Within ML-r²SCAN, IrMn₃TaZr (#194) is found to have an intrinsic resistivity at 300 K of 114 μΩ·cm. Within ML-r²SCAN, Al₄FeSi₂Pt₃ (#164) is found to have an intrinsic resistivity at 300 K of 16 μΩ·cm. Within ML-r²SCAN, In₆V₁₀C (#162) is found to have an intrinsic resistivity at 300 K of 138 μΩ·cm. SiLaGeN (#129) was studied in ML-r²SCAN, where its intrinsic resistivity at 300 K equals 42 μΩ·cm. TiBa₂Ge₂N₂ (#11) was studied in ML-GGA-PBEsol, where its intrinsic resistivity at 300 K equals 51 μΩ·cm. Zn15Ir (Pm-3m) was studied in ML-GGA-PBEsol, where its intrinsic resistivity at 300 K equals 12 μΩ·cm. In₃Zr₆Pm₄Te₁₇ (#212) was studied in ML-PBEsol + SOC, where its intrinsic resistivity at 300 K equals 172 μΩ·cm. Pd₇Os₁₅Ni₇ (#225) was studied in ML-GGA-PBEsol, where its intrinsic resistivity at 300 K equals 39 μΩ·cm. Within ML-GGA-PBEsol, V₂CN (#166) is found to have an intrinsic resistivity at 300 K of 25 μΩ·cm. TiPtSb (F-43m) was studied in ML-GGA-PBEsol, where its intrinsic resistivity at 300 K equals 118 μΩ·cm. Zn₂Ca (#191) was studied in ML-PBEsol + SOC, where its intrinsic resistivity at 300 K equals 15 μΩ·cm. Within ML-PBEsol + SOC, CuScSi (#194) is found to have an intrinsic resistivity at 300 K of 34 μΩ·cm. Within ML-r²SCAN, Ga₃ZnSc₂P₉Si (#47) is found to have an intrinsic resistivity at 300 K of 39 μΩ·cm. Within ML-r²SCAN, AuIr₅Y₆ (#65) is found to have an intrinsic resistivity at 300 K of 13 μΩ·cm. Within ML-r²SCAN, Pt₄Y₃Ca₂ (#14) is found to have an intrinsic resistivity at 300 K of 66 μΩ·cm. Within ML-r²SCAN, Nb₇Sc₂₈Zr₃SiC₃₅ (#12) is found to have an intrinsic resistivity at 300 K of 46 μΩ·cm.